Estimated by a model fitted to DFT

formula; functional; remark; interfacial work of separation [J m-2]
P6_3/mmc Re(0001)/P6_3/mcm Zr5Al3C(10-10) interface; ML-predicted r2SCAN+rVV10; -; 4.08
Pnma NiGe(101)/C2/m Ni3Sn4(20-1) interface; ML-predicted r2SCAN+rVV10; -; 2.39
P63/mmc NiAs(10-10) on I4/mmm TiH2(112); ML-predicted r2SCAN+rVV10; -; 1.8
C2/c Cu6Sn5(001)/Fm-3m PbSe(110) interface; ML-predicted r2SCAN+rVV10; this method failed a lab check: work of separation; 0.95
P-6m2 WC(11-20)/P2_1/c MoO2(010) interface; ML-predicted r2SCAN+rVV10; -; 2.55
C2/m Ga2O3(100) on Pbca PdSe2(001); ML-predicted r2SCAN+rVV10; -; 0.45
I4/mmm Sr2TiO4(001)/F-43m AgI(110) interface; ML-predicted r2SCAN+rVV10; -; 0.35
W(110)/Ti-terminated Ti2SC(0001) stack; ML-predicted r2SCAN+rVV10; this method has passed no lab check, and failed one on pairs that react; 4.99
I4/mmm MoSi2(110) on R-3m Bi4Te3(10-14); ML-predicted r2SCAN+rVV10; this method failed a lab check: work of separation; 1.4
P42/mnm ZnF2(110) on Pm-3m KHgF3(110); ML-predicted r2SCAN+rVV10; -; 0.99
P63/mmc Ta4AlC3(0001) on Pnma FeB(110); ML-predicted r2SCAN+rVV10; -; 4.16
Pm-3m FeNi3(100) on P4/mmm MnPt(001); ML-predicted r2SCAN+rVV10; -; 4.67
Fm-3m Cs2TeCl6(100) on Fd-3m Lu2Ti2O7(100); ML-predicted r2SCAN+rVV10; -; 0.67
I4/m Ti4O5(101) on Cmcm TaB(010); ML-predicted r2SCAN+rVV10; -; 4.45
I4/mmm Sr3Ti2O7(001)/Cmcm InVO4(011) interface; ML-predicted r2SCAN+rVV10; -; 0.85
Na(110)/Sc2Si2O7(110) stack; ML-predicted r2SCAN+rVV10; this method failed a lab check: a work of adhesion's change between two substrates; 0.53
Pnnm Zr2Se(010) on P63/mmc Sc2O2S(0001); ML-predicted r2SCAN+rVV10; this method failed a lab check: work of separation; 1.48
P63/mmc Pm(0001) on R-3m Ba3P2O8(0001); ML-predicted r2SCAN+rVV10; this method failed a lab check: work of separation; 0.71
P4/nmm InBi(001)/Pm-3m SrTl(111) interface; ML-predicted r2SCAN+rVV10; -; 1.18
CoAl(110)/Si-terminated Mo3Si(110) stack; ML-predicted r2SCAN+rVV10; this method has passed no lab check, and failed one on pairs that react; 3.75
Pnma Ni2Ge(100)/P6_3/mmc Re(10-10) interface; ML-predicted r2SCAN+rVV10; -; 4
TiN(001)/ZrSi2(001) stack; ML-predicted r2SCAN+rVV10; this method has passed no lab check, and failed one on pairs that react; 1.79
Pm-3m YMg(100)/Cmc2_1 K2Se3(110) interface; ML-predicted r2SCAN+rVV10; this method failed a lab check: work of separation; 3.47
Pm-3n V3Sb(100)/Pm-3n Mo3Ge(111) interface; ML-predicted r2SCAN+rVV10; -; 4.65